Estimated by a model fitted to DFT

TaN(10-10) (P-62m)/monoclinic TaSe<sub>3</sub>(10-1) junction / ML-estimated r²SCAN+rVV10 / work of separation 1.48 J/m2